Neural-network predictions:

Formula	Space group	Case	Functional	Remark	Transition level below conduction band (+1/0) [eV]
InZn2AgSe4	I-42m	antisite Zn on the Ag sublattice (ZnAg)	ML-HSE06	further charges may be stable	0.0